Values estimated by a neural network for real and hypothetical materials (not calculations).

compound, symmetry, system, theory, remark, result
Sr2(BO3)F, Pnma, O vacancy, ML-HSE06, further charges may be stable, charge-state transition level (1+/0) referenced to the VBM 3.2 eV
trigonal Sc2C(01-11)/tetragonal BaHI(001), -, -, ML-r2SCAN+rVV10 with HSE06 band edges, this method failed a lab check, barrier height ΦBn 0.4 eV
amorphous Si27Ge16Se57, -, -, an ML model of a learned potential, -, mass density 3.6 g cm⁻³
"non-crystalline S-Si-Ge-Te (33 at.% Si, 10 at.% Ge and 9 at.% Te, balance S)", -, -, ML-r2SCAN, a learned potential made the glass, dielectric constant κ (static) 7.1